Estimates, from a fitted model

compound | ML-estimated a-axis lattice constant [Å]
O13 Se6 Zn1 (R3̄, #148), 10.83
Fe₁.₇₇Ni₀.₉₆Rh₀.₀₂₇Ru₀.₂₄₃P (I4̄, #82), 9.65
Ba1 K2 O8 Se2 (R3̄m, #166), 5.679
EuPt5 (P6/mmm), 5.399
Ni2 Sb3 Ti1 (Fd3̄m, #227), 7.28
PrGa2Ir3 (P6/mmm), 5.719
YbGa3Si3 (P63/mmc), 4.457
Co₀.₁Ru₀.₉Bi₂ (Pa3̄, #205), 8.73
Ca2 Ge2 Hg1 O1 Se6 (P4̄2₁m, #113), 9.28
RbYF4 (I41/a), 6.50
Y2Ni12Sb7 (P-6), 8.89
TaMnAlIr (F-43m), 6.182
NdAu4Cd1.95Zn0.05 (I4/mmm), 8.13
Cs6 Ga1 Na3 Sb4 (P6₃/mmc, #194), 10.54
Cr1 Nd1 O6 W1 (P3̄1c, #163), 5.212
VC₀.₅₂N₀.₄₈ (Fm3̄m, #225), 3.896
Au1 In1 Ir1 (P6₃/mmc, #194), 4.680
K2 Mg1 O6 Si2 (R3̄m, #166), 6.53
Ca2TeW3O12 (P63), 7.32
Al6 Na1 (Pm3̄m, #221), 5.047
Ho1 O9 Sr3 Ta2 (P6₃/mmc, #194), 6.224
Ba₈Cu₇.₄Si₄.₆Ge₃₃.₃₄Sn₀.₅₇ (Pm3̄n, #223), 10.56
Mg3 O15 Rh7 (P6₃/mcm, #193), 7.51
Bi1 Co1 Rh1 (F4̄3m, #216), 5.742